Surrogate-model predictions

{"compound": "CuPd(110) on ReB2(10−10) (rhenium diboride structure)", "method": "ML-r²SCAN+rVV10", "remark": "this method has passed no lab check, and failed one on pairs that react", "work of separation [J/m²]": 4.27}
{"compound": "foordite SnNb2O6(100) on top of trigonal SiO2(10-10)", "method": "ML-r²SCAN+rVV10", "work of separation [J/m²]": 2.03}
{"compound": "orthorhombic PdSi(011) on top of NaCl-type TbTe(100)", "method": "ML-r²SCAN+rVV10", "work of separation [J/m²]": 1.45}
{"compound": "cubic ZrRu(100) on top of orthorhombic SrZrO3(010)", "method": "ML-r²SCAN+rVV10", "remark": "this method failed a lab check: work of separation", "work of separation [J/m²]": 1.95}